LaRh2Al20 (Fd-3m) | ML-r2SCAN | CIELAB lightness L*: 86.6